a LaZn/ZnO(000-1) Schottky junction was studied in ML-r2SCAN with HSE06 band edges (remark: this method failed a lab check), where its electron barrier equals -0.12 eV.
CoIn2 on SiGe(001) was studied in ML-r2SCAN with HSE06 band edges (remark: this method failed a lab check), where its electron barrier equals 0.73 eV.
Within ML-r2SCAN with HSE06 band edges, an Er5Si3/Si(110) Schottky junction, with Ga segregation (remark: this method failed a lab check; 4f levels left out) is found to have an electron barrier of 0.39 eV.
a Mg/GaN(0001) Schottky junction was studied in ML-r2SCAN with HSE06 band edges (remark: this method failed a lab check), where its electron barrier equals 0.75 eV.
a PtSn/Si(001) Schottky junction, with C segregation was studied in ML-r2SCAN with HSE06 band edges (remark: this method failed a lab check), where its electron barrier equals 0.71 eV.
an ErAs/InGaAs2(110) Schottky junction was studied in ML-r2SCAN with HSE06 band edges (remark: this method failed a lab check; 4f levels left out), where its electron barrier equals 0.05 eV.
Within ML-r2SCAN with HSE06 band edges, a Ti3AlC2/GaAs(110) Schottky junction (remark: this method failed a lab check) is found to have an electron barrier of 0.39 eV.
a Ni2P/ZnO(000-1) Schottky junction was studied in ML-r2SCAN with HSE06 band edges (remark: this method failed a lab check), where its electron barrier equals -0.09 eV.